# Values estimated by a neural network for real and hypothetical materials

According to ML-r2SCAN, a V_Ti^0 center in dititanium carbide (P-3m1) (Ti-rich) has a formation enthalpy of 4.5 eV.